{"formula": "Ta4Co5As5", "sg": "I-4", "case": "O on As's site", "xc": "ML-DD-RSH-CAM", "remark": "further charges may be stable", "(+1/0) level's depth below the conduction band minimum [eV]": 1.20}
{"formula": "tetragonal dizinc titanate", "case": "H in an interstitial position (H_i)", "xc": "ML-DD-RSH-CAM", "remark": "further charges may be stable", "(+1/0) level's depth below the conduction band minimum [eV]": 0.94}
{"formula": "barium plumbate", "sg": "No. 62", "case": "Zr replacing Ba (Zr_Ba)", "xc": "ML-HSE06", "remark": "further charges may be stable", "(+1/0) level's depth below the conduction band minimum [eV]": 0.00}
{"formula": "Ca1 La2 O5 Pt1", "sg": "No. 127", "case": "Pt antisite on the La site (Pt_La)", "xc": "ML-HSE06", "remark": "further charges may be stable", "(+1/0) level's depth below the conduction band minimum [eV]": 3.01}